Surrogate-model predictions

diamond cubic Si (Fd-3m), vacancy of Si next to interstitial Cr
functional: surrogate DFT-HSE06
remark: shallow levels aren't counted
(+/0) defect level above the top of the valence band: 0.27 eV

GaSb (gallium antimonide), Ge_i diffusion, neutral charge state
functional: ML-DFT-r2SCAN
migration barrier: 0.62 eV

monoclinic HfO2 (P21/c), interstitial Li next to interstitial N
functional: ML-estimated DFT-HSE06
remark: shallow levels aren't counted
(3+/2+) defect level above the top of the valence band: 1.79 eV

rhombohedral LAO (R-3c), F–Cu defect pair (F_O–Cu_Al)
functional: ML-DFT-HSE06
pair binding energy (positive = bound) for (Cu_Al-F_O)′ from Cu_Al′′ + F_O^{•}: 0.81 eV

GaAs (gallium arsenide), Ba–vacancy pair moving on the Ga sublattice, 4- charge state
functional: ML-predicted DFT-HSE06
migration barrier: 2.5 eV

h-BN (P63/mmc), F on N's site next to K on B's site
functional: ML-estimated DFT-HSE06
pair binding energy (positive = bound) for (F_N-K_B)^{•} from F_N^{••} + K_B′: 5.59 eV

BeO (beryllium oxide) (P63mc), Se_i diffusion, wurtzite, 2- charge state
functional: estimated DFT-r2SCAN
migration barrier: 2.22 eV

anatase titanium dioxide (I41/amd), Sb–C defect pair (Sb_Ti–C_O)
functional: ML-estimated DFT-HSE06
pair binding energy (positive = bound) for (C_O-Sb_Ti)^{••} from C_O^{•} + Sb_Ti^{•}: 0.27 eV